Learned estimates of DFT results for real and hypothetical materials (not calculations).

compound, symmetry, case, theory, result
Co2ZnSi, P4/mmm, (110) surface, an ML model of the study of adsorption in HSE06 (starting from r2SCAN's structures), E_ads(S) from HSE06 -1.83 eV
(100) InSn2As2 surface, "P2/m, #10", -, ML-RPBE, ΔE_C (RPBE) 4.31 eV
(110) CeBS3 surface, "Pna21, #33", -, an ML model of the study of adsorption in HSE06 (starting from r2SCAN+rVV10's structures), CO adsorption energy (HSE06) -0.47 eV
Bi4Al2O9, P-3c1, (0001) surface, an ML model of the study of adsorption in HSE06 (starting from r2SCAN's structures), E_ads(O) from HSE06 3.10 eV
(100) Ca2InSn surface, "P21/m, #11", -, ML-r²SCAN, CO adsorption energy (r2SCAN) -0.97 eV
SrTa6O16, Amm2, (010) surface, an ML model of the study of adsorption in HSE06+D4 (starting from r2SCAN's structures), CO adsorption energy (HSE06+D4) -0.86 eV
(110) MgCu5Ga7 surface, "Imm2, #44", -, ML-RPBE, ΔE_H (RPBE) 0.01 eV
FePd, P21/m, (113) surface, ML-RPBE, ΔE_Cl (RPBE) -1.11 eV
(111) SiGe3S4O4 surface, "C2/c, #15", -, ML-RPBE, energy of adsorption of CH3 (GGA-RPBE) 0.66 eV
(001) Ta7RhB8 surface, "Pmmn, #59", -, ML-RPBE, ΔE_O (RPBE) 0.21 eV
(110) MoRh3Ga2 surface, "P4/mmm, #123", -, an ML model of the study of adsorption in HSE06+D4 (starting from r2SCAN's structures), E_ads(O) from HSE06+D4 -0.87 eV
(001) K3InSn surface, "Cmm2, #35", -, an ML model of the study of adsorption in HSE06+D4 (starting from r2SCAN's structures), E_ads(H) from HSE06+D4 -0.05 eV
(111) LaB6 surface, "Pm-3m, #221", -, ML-r²SCAN, oxygen adsorption energy calculated with the r²SCAN functional -1.31 eV
TaIr, Cmcm, (010) surface, ML-RPBE, ΔE_H (RPBE) -0.57 eV
(112) NdYSc2O6 surface, "I-4m2, #119", -, an ML model of the study of adsorption in HSE06+D4 (starting from r2SCAN's structures), E_ads(F) from HSE06+D4 -0.09 eV
(110) Ga4BiSb3 surface, "I-42m, #121", -, an ML model of the study of adsorption in HSE06+D4 (starting from r2SCAN's structures), COOH adsorption energy (HSE06+D4) -0.31 eV